All values below are estimates from a machine-learned model of what the named method would give, not calculations or measurements. Some random noise has been added.

System: Rh(001)/MoN(10-11) (δ-MoN type) with 7.0 S atoms per square nanometre between film and substrate (remark: this method has passed no lab check, and failed one on pairs that react); functional: ML-estimated r2SCAN+rVV10; relaxed separation energy per unit area: 1.9 J/m^2.
The entry for Ba(110) bonded to B-terminated VB2(0001) (aluminium diboride type) with a sheet density of 9.0e14 N atoms per cm² in between (remark: this method has passed no lab check, and failed one on pairs that react) records the ML-estimated r2SCAN+rVV10 impurity-modified work of separation as 2.24 J/m^2.
Question: For Cu(001) on V-terminated V2AlC(0001) (211 MAX type) with F at 13.9 atoms per nm² between them (remark: not checked against measurements), what is the interfacial work of separation in ML-estimated DFT-r2SCAN? Answer: about 0.05 J/m^2.
For Ru(0001) in contact with BaSO4(100) (baryte type) across an interface containing Cl at 3.2 atoms per nm² (remark: not checked against measurements), the relaxed work of separation (cost per unit area of detaching the film, with the impurity on the more favourable face) expected from ML-estimated DFT-r2SCAN is 0.41 J/m^2.
Next is Fe(110) on Sc2O3(110) (bixbyite type) with 7.3e14 C atoms per square centimetre trapped beneath the film (remark: this method failed a lab check: a work of adhesion's change between two substrates), where ML-estimated r2SCAN+rVV10 puts the relaxed work of separation at about 1.05 J/m^2.
Estimated work of separation for the Ir(111)-on-B-terminated VB2(0001) (aluminium diboride type) interface carrying 11.1 atoms of Cl per square nanometre (remark: not checked against measurements) (ML-estimated DFT-r2SCAN): 0.8 J/m^2.
The entry for the V(110)/LaInO3(100) (orthorhombic perovskite type) interface after the addition of an amount of N equivalent to 0.44 ML (remark: this method failed a lab check: a work of adhesion's change between two substrates) records the ML-estimated r2SCAN+rVV10 relaxed separation work (lower of the values for leaving the impurity on the film or on the substrate) as 1.9 J/m^2.
According to ML-estimated r2SCAN+rVV10, the impurity-modified work of separation for an interface holding Cl at 0.17 monolayer coverage between CuZn(110) and CoSi(110) (FeSi type) (remark: this method has passed no lab check, and failed one on pairs that react) equals 1.33 J/m^2.
Turning to the Y(0001)-on-HfC(001) (rock salt type) interface carrying B at an areal density of 8.4 nm^-2 (remark: this method has passed no lab check, and failed one on pairs that react), the ML-estimated r2SCAN+rVV10 interfacial work of separation amounts to 2.6 J/m^2.
